formula & symmetry & method & static dielectric constant \\
\hline
C$_{16}$H$_{28}$N$_2$O$_4$ & P$\bar{1}$ & ML-r2SCAN and r2SCAN+rVV10 & 3.62 \\
O$_9$S$_3$Sc$_2$Sr$_4$Ta$_2$ & R$\bar{3}$m & ML-r2SCAN+U, with HSE06's ε∞ & 24.5 \\
tricalcium divanadate & I4$_1$22 & ML-r2SCAN+U & 11.8 \\
SrPdF6 & R-3 & ML-r2SCAN meta-GGA & 5.57 \\